Estimated by a model fitted to DFT

According to ML-DFT-HSE06, the boron-indium pair (B_Hf–In_Hf) in monoclinic hafnia (remark: shallow levels aren't counted) has a (−4/−3) defect level above the top of the valence band of 5.61 eV.